Approximate values from a learned model for materials that may not exist

Compound; Space group; Method; E_coh per atom [eV/atom]
NaLa3Hf2Nb6O24; R3; ML-r2SCAN; 6.95
tetragonal AuCs2I5; P4/mmm; ML-r2SCAN+rVV10; 2.48
orthorhombic Ni3Y2; Cmce; ML-r2SCAN; 4.78
hexagonal SnAgSc; P63mc; ML-r2SCAN+rVV10; 4.13
AcMn2Pb; Pmma; ML-r2SCAN; 3.42
hexagonal Bi3Ga3Y10; P-62m; ML-r2SCAN; 4.29
tetragonal SnZnK2Te4; I-42m; ML-r2SCAN+rVV10; 2.88
monoclinic Ni3SrGe2; P2/m; ML-r2SCAN; 4.31